ML estimates for possibly hypothetical materials:

ML-DFT-r2SCAN run on C3H7CdNO6 in Pna21, neutral Cd vacancy, Cd-rich finished: net moment change = 1.2 Bohr magnetons